According to ML-r2SCAN, Al6Cu6Ti [R-3m] has a maximum plasma energy ħω_p of 4.10 eV.
At the ML-r2SCAN level, Ga6Pd [Cmcm] shows a Debye velocity of 2.06 km s⁻¹.
According to ML-r2SCAN, Cu2RuSc [I4/mmm] has an imaginary part of the interband dielectric function at 0.75 eV of 23.5.
According to ML-r2SCAN with spin–orbit coupling, CaSrB2O5 [P2_1/c] has a magnitude of the valence-band spin splitting of 0.00 meV.
At the ML-r2SCAN shifted to the HSE06 gap level, PdLaF6 [P-1] shows a n∞ of 1.74.
At the ML-r2SCAN level, La15Ga5Ni16Ir24 [R3m] shows a reflectivity at 633 nm of 60.0 %.
According to ML-r2SCAN+U shifted to the HSE06 gap, BaAg2GeP2O8 [P21] has a double refraction for 589 nm light of 0.026.
At the ML-r2SCAN level, TaGa3FeY [Cmcm] shows a small-sphere absorption in water over the 700–1350 nm range of 4.72 μm²/μm³.